Ti3WRu3 in No. 148, Ru_W–W_Ru double antisite, charge: 0
functional: ML-DFT (r2SCAN)
total energy change on exchanging the positions of two nearby atoms: -0.06 eV

NaGeNbO5 in C2/c, Ge and Nb on each other's sites, charge: 0
functional: ML-DFT (r2SCAN)
total energy change on exchanging the positions of two nearby atoms: 1.04 eV

RhW7 in No. 123, Rh_W–W_Rh double antisite, charge: 0
functional: ML-DFT (r2SCAN)
total energy change on exchanging the positions of two nearby atoms: 0.59 eV

RbInTe in No. 62, In_Te–Te_In double antisite, charge: 0
functional: ML-DFT (r2SCAN)
total energy change on exchanging the positions of two nearby atoms: 1.65 eV

WIr2Al8 in No. 71, Ir_W–W_Ir double antisite, charge: 0
functional: ML-DFT (r2SCAN)
total energy change on exchanging the positions of two nearby atoms: 0.01 eV

Co2MoN3 in No. 44, Mo_Co–Co_Mo double antisite, charge: 0
functional: ML-DFT (r2SCAN)
total energy change on exchanging the positions of two nearby atoms: 2.22 eV

RuPdZnIn in No. 216, Pd_In–In_Pd double antisite, charge: 0
functional: ML-r2SCAN+rVV10
total energy change on exchanging the positions of two nearby atoms: 1.54 eV

CaPdGe in No. 156, Ge_Pd–Pd_Ge double antisite, charge: 0
functional: ML-DFT (r2SCAN)
total energy change on exchanging the positions of two nearby atoms: 1.02 eV

BaSi2 in P63/mmc, Si and Ba on each other's sites, charge: 0
functional: ML-DFT (r2SCAN)
total energy change on exchanging the positions of two nearby atoms: 4.10 eV

TlSn2As7O16 in No. 6, Tl_As–As_Tl double antisite, charge: 0
functional: ML-DFT (r2SCAN)
total energy change on exchanging the positions of two nearby atoms: 1.15 eV

Y5Ir2Ag2 in No. 64, Ir_Y–Y_Ir double antisite, charge: 0
functional: ML-DFT (r2SCAN)
total energy change on exchanging the positions of two nearby atoms: 3.49 eV

Cu3V2O8 in No. 2, paired Cu-on-V and V-on-Cu antisites, charge: 0
functional: ML-DFT (r2SCAN)
total energy change on exchanging the positions of two nearby atoms: 2.80 eV